Estimates, from a fitted model

Columns: ML-estimated formation enthalpy [eV/atom]; ML-estimated thermal conductivity [W/m·K]; ML-estimated bulk modulus B [gigapascals]; ML-estimated shear modulus [GPa]; ML-estimated highest phonon frequency [cm-1]
Er0.0768Sm0.8832Te: -1.73 3.35 46.6 24.9 150
FFe: -1.75 7.3 94 33.0 340
Mo7Cr: 0.00 107 250 119 280
cadmium selenate: -1.09 3.83 63 27.4 900
Re3O: -0.35 26.6 352 153 360
zirconium tetrabromide (C2/m): -1.59 1.01 11.0 6.3 280
TlTbF4: -3.46 1.30 58 23.4 400
GaH3: 0.17 6.0 8.8 7.9 2500